At the ML-r²SCAN level, trigonal KLi<sub>2</sub>LaP<sub>2</sub> in P-3m1 (at 300 K) shows an off-diagonal contribution to lattice thermal conductivity in percent of 4.2.